Surrogate-model predictions

When Fd-3m HfW2(100) on top of P-3m1 Ni2In3(0001) is calculated with ML-estimated r2SCAN+rVV10, the work of separation is 3.76 J/m².

We ran ML-estimated r2SCAN+rVV10 on Fd-3m YPt2(111) on Pm-3m RuAl(111) and found that its work of separation is 3.96 J/m².

We ran ML-estimated r2SCAN+rVV10 on I4/mmm Gd2BiO2(001) on top of Pm-3n V3Sn(100) and found that its work of separation is 2.83 J/m².

We ran ML-estimated r2SCAN+rVV10 on Pm-3m TmIn3(111) on top of Fm-3m cesium hexachlorostannate (111) (remark: this method failed a lab check: work of separation) and found that its work of separation is 0.72 J/m².

We ran ML-estimated r2SCAN+rVV10 on Pm-3m HoHg(111) on top of Pm-3m yttrium hexaboride (111) and found that its work of separation is 2.05 J/m².

We ran ML-estimated r2SCAN+rVV10 on Fm-3m Ag(111) on Fd-3m Bi2Ir2O7(100) and found that its work of separation is 1.05 J/m².

When Fd-3m LaPt2(111) on P42/mnm SnO2(101) is calculated with ML-estimated r2SCAN+rVV10 (remark: this method failed a lab check: work of separation), the work of separation is 3.6 J/m².

When W(110) on Zr-ended CaZrO3(010) (orthorhombic perovskite structure) is calculated with ML-estimated r2SCAN+rVV10 (remark: this method failed a lab check: a work of adhesion's change between two substrates), the work of separation is 1.98 J/m².